Values estimated by a neural network.

At the ML-r2SCAN with HSE06 band edges level, RhGa on Si(110) (remark: this method failed a lab check) shows a ΦBn of 0.6 eV.
At the ML-r2SCAN with HSE06 band edges level, VNi2 on BP(001) (remark: this method failed a lab check) shows a ΦBn of 1.2 eV.